Output of a DFT surrogate for possibly hypothetical materials:

ML-DFT-r2SCAN gives the (114) surface plane of Pd2RhGe2 (No. 139) an electron work function of 4.7 eV. ML-r²SCAN+rVV10 predicts that SnCdTeS (R3m) has a B0 of 41 GPa. ML-DFT-r2SCAN gives amorphous Ta46Ti34Bi20 oxide (remark: a learned potential made the glass) a static dielectric constant of 25. ML-r²SCAN+rVV10 gives Sb4O4BrF3 (No. 6) a rigidity modulus of 15 GPa. ML-r²SCAN+rVV10 with HSE06 band edges predicts that fluorite CaF2(110) on rhombohedral KTbS2(10-14) (remark: 4f levels left out) has a valence band lineup (film measured from the substrate) of -4.7 eV. ML-DFT-HSE06 predicts that a F_O center in PtSm2BaO5 (No. 127) (remark: further charges may be stable; 4f levels left out) has an E(0/1-) - E_VBM of 3.2 eV. ML-DFT-r2SCAN predicts that a dilute Mn dopant in body-centered cubic Nb has a ΔH_sol (elemental solute reference) of 0.2 eV. ML-r²SCAN+rVV10 predicts that the (0001) surface of KZr3P2S2 (R-3m) has an electron work function of 1.8 eV. ML-r²SCAN+rVV10 gives Cs8HF3Cl4 (No. 166) a me* of 0.7 m0. ML-HSE06+D3 predicts that AlCsTeS (No. 9) has an estimated bandgap energy of 3.6 eV. ML-DFT-r2SCAN predicts that amorphous Hf97Zr3 oxide (remark: a learned potential made the glass) has a static dielectric constant of 19. ML-DFT-r2SCAN predicts that the (10-11) surface of Ir3FeS8 (R-3) has a r²SCAN ΔE_ads(O) of 1.1 eV. ML-r²SCAN with HSE06 band edges predicts that a V_P center in SnCd2SiP4 (No. 28) (optimal growth conditions for forming the defect) (remark: further charges may be stable) has a defect formation energy at mid-gap of 1.8 eV. ML-DFT-r2SCAN predicts that the (Ba_Sb + Sb_Ba) defect complex in BaSb2 (No. 194) (charge: 0) has an E_f (close antisite pair) of 2.1 eV. ML-r²SCAN+D3 gives non-crystalline AsS (atomic ratio As:S = 41:59) (remark: a learned potential made the glass) a formation energy per atom (ΔEf) of -0.1 eV/atom. ML-DFT-HSE06 predicts that Bi2GaAl5As4 (No. 160) has a high-frequency dielectric constant ε∞ of 10. an ML model of a dielectric-dependent hybrid + spin-orbit coupling predicts that NaTaO3/PbHfO3 on K0.5Ag0.5NbO3(001) (remark: this method failed a lab check) has a conduction band lineup (second layer measured from the first layer) of -0.1 eV. ML-DFT-r2SCAN predicts that NiTaRaS4 (No. 57) (temperature: 300) has a mean κ_lat at 300 K with no phonon–isotope scattering (r2SCAN phonon BTE) of 1.5 W/(m K). ML-DFT-r2SCAN predicts that the (10-1) surface plane of AlCa3N3 (No. 14) (from the bulk band edges) has an ionization energy of 2.8 eV. ML-r²SCAN+rVV10 with HSE06 band edges predicts that P63/mmc TaS2(0001) on Ia-3 Sc2O3(110) (remark: this method failed a lab check) has a Schottky barrier Φn of 4.5 eV. ML-r²SCAN with HSE06's shift gives non-crystalline In–Sn–W–O (25.9 at.% In, 5 at.% Sn, 5 at.% W and 64 at.% O) (remark: a learned potential made the glass; this method failed a lab check) an estimated optical band gap Eg from the Tauc plot of 3.0 eV. ML-DFT-r2SCAN gives the (11-20) surface of Be3GaAsTe3 (R3m) a surface energy per unit area of 0.5 J/m^2. ML-r²SCAN+U gives NiMnV2O7 (C2) (remark: without LO-TO splitting) an ω_max(Γ) of 906 cm-1. ML-DFT-r2SCAN predicts that InLiCs2F6 (No. 8) has a me* of 0.6 m0. ML-DFT-r2SCAN predicts that Au2Sc5Sb (No. 140) has a rigidity modulus of 34 GPa. ML-r²SCAN+rVV10 gives MoSe2 monolayer on a RhTe2 electrode a rigid work of separation of 0.3 J/m^2. ML-r²SCAN+rVV10 gives PuCs2I6 (No. 225) an E_form of -1.5 eV/atom. ML-r²SCAN+U gives BiNiTeO6 (P-31c) a Drude plasma frequency of 1.5 eV. ML-r²SCAN+rVV10 predicts that AgSb2 (Pm) has an E_form of 0.1 eV/atom. ML-r²SCAN with HSE06 band edges gives 3C-SiC(001) covered by Yb3Ge5 (remark: this method failed a lab check) a Schottky barrier Φn of 0.3 eV. ML-r²SCAN with HSE06 band edges gives F on O's site in AlSbO4 (Cmm2) (in the growth that favours it most) (remark: further charges may be stable) a defect formation energy at mid-gap of -0.1 eV. ML-DD-RSH-CAM gives a V_F center in BaF2 (No. 72) (remark: further charges may be stable) an E(1+/0) - E_VBM of 8.5 eV.